Values estimated by a neural network for known or invented materials:

1. AlSiO3 (11-20) surface (space group No. 162), from the bulk band edges: ML-HSE06 hybrid DFT ionization potential (IP) 7.9 eV